Estimates for ideal, clean interfaces

[estimated r2SCAN+rVV10] ZnSe(110) with a bcc W(111) overlayer (remark: this method failed a lab check: work of separation): work of separation W_sep = 2.1 J/m2
[estimated r2SCAN+rVV10] Al₂Ge₂O₇(110) with a Ru(0001) overlayer (remark: this method failed a lab check: work of separation): work of separation W_sep = 1.2 J/m2